Estimated by a model fitted to DFT

At the ML-predicted r2SCAN+rVV10 level, Pm-3m VTc(110) on C2/m TiO(20-1) shows a work of interfacial separation of 3.5 J/m².

According to ML-predicted r2SCAN+rVV10, Cmcm ScGe(111) on Im-3m K(100) has a work of interfacial separation of 0.7 J/m².

At the ML-predicted r2SCAN+rVV10 level, tetragonal Fe2B (211) covered by fcc Co (100) shows a work of interfacial separation of 4.7 J/m².

According to ML-predicted r2SCAN+rVV10, orthorhombic YSi (111) covered by monoclinic TaAs2 (20-1) has a work of interfacial separation of 2.3 J/m².

At the ML-predicted r2SCAN+rVV10 level, Pnnm CaBr2(010) on F-43m GaN(110) shows a work of interfacial separation of 1 J/m².

According to ML-predicted r2SCAN+rVV10, fcc Al (100) covered by hexagonal WC (10-11) has a work of interfacial separation of 3.6 J/m².

At the ML-predicted r2SCAN+rVV10 level, tetragonal CdSiAs2 (110) covered by tetragonal MgSiAs2 (110) shows a work of interfacial separation of 1.5 J/m².

According to ML-predicted r2SCAN+rVV10, tetragonal Sm2O2Te (103) covered by tetragonal MnIr (110) (remark: this method failed a lab check: work of separation) has a work of interfacial separation of 1.8 J/m².

According to ML-predicted r2SCAN+rVV10, In(101) on Si-ended CoSi(111) (FeSi structure) (remark: this method has passed no lab check, and failed one on pairs that react) has a work of separation (WoS) of 2.2 J/m².

According to ML-predicted r2SCAN+rVV10, Ga(010) on B-ended MgB2(10−14) (aluminium diboride structure) (remark: this method has passed no lab check, and failed one on pairs that react) has a work of separation (WoS) of 1.8 J/m².

At the ML-predicted r2SCAN+rVV10 level, rhombohedral UO2F2 (0001) covered by fcc Cu (110) (remark: this method failed a lab check: work of separation) shows a work of interfacial separation of 1 J/m².

At the ML-predicted r2SCAN+rVV10 level, I4/m Nb5Te4(110) on Im-3m W(110) shows a work of interfacial separation of 2.4 J/m².